Surrogate-model predictions

formula & space group & system & method & remark & result \\
\hline
zinc-blende GaAs & - & Ga on As's site next to Y on Ga's site & surrogate HSE06 & shallow levels aren't counted & transition level above valence band (-1/-2) 0.9 eV \\
h-BN & P63/mmc & Lu_B substitutional defect and substitutional Ag on the B site side by side & surrogate HSE06 & shallow levels aren't counted & transition level above valence band (+2/+1) 0.12 eV \\
c-Si & - & Pt at a Si site paired with interstitial Cr & ML-predicted HSE06 & shallow levels aren't counted & location of ε(+1/0) above the valence band edge 0.36 eV \\
β-Si3N4 & - & Nb on Si's site next to Sn on Si's site & ML-HSE06 & shallow levels aren't counted & transition level above valence band (0/-1) 3.6 eV \\